Surrogate-model predictions

surrogate r2SCAN+rVV10 gives WSi₂(110)/Mg₃Sb₂(10-11) (remark: this method failed a lab check: work of separation) a work of separation of 1.5 J/m².
surrogate r2SCAN+rVV10 gives a Ca(001)/Y-terminated aluminium diboride-type YB₂(11−21) stack (remark: this method has passed no lab check, and failed one on pairs that react) a work of separation of 1.3 J/m².
surrogate r2SCAN+rVV10 gives Im-3m Li(110) on I4/mcm Mo5Si3(110) a work of separation of 2.4 J/m².
surrogate r2SCAN+rVV10 gives CuAu(101) on Sc-ended ScB2(0001) (aluminium diboride structure) (remark: this method has passed no lab check, and failed one on pairs that react) a work of separation of 3.4 J/m².